Surrogate-model predictions

## silicon, Mn_i defect and the Se_Si substitutional defect side by side
surrogate HSE06 results
pair binding energy for a Fermi level at the conduction band's bottom: 1.05 eV

## monoclinic HfO2, complex of substitutional phosphorus on the hafnium sublattice and zirconium substituting for hafnium
ML-estimated HSE06 results
binding energy for E_F pinned at the host's own trapped hole's level: 0.07 eV

## β-Ga2O3, complex of a sulfur atom occupying an oxygen site and a chlorine atom at an interstitial site
ML-HSE06 results
binding energy (attraction positive) for S_O(+2) + Cl_i(+1) → S_O–Cl_i(+3): 0.02 eV

## 4H-SiC, one Na atom in an interstitial position as a nearest neighbour of N on the C sublattice
ML-HSE06 results
defect-pair binding energy for N_C(+1) + Na_i(+1) → N_C–Na_i(+2): -0.52 eV

## α-quartz SiO2, Lu_Si-Si_O pair
surrogate HSE06 results
fixed-charge binding energy (q = 0): 3.07 eV

## α-Al2O3, single Mn atom replacing Al next to a single Ga atom replacing Al
surrogate HSE06 results
neutral binding energy: 0.04 eV